Learned estimates of DFT results.

At the ML-HSE level, Li5CrIn31TcO38 in P-1 (remark: without LO-TO splitting) shows a highest-frequency Γ mode without LO–TO splitting of 619 cm⁻¹.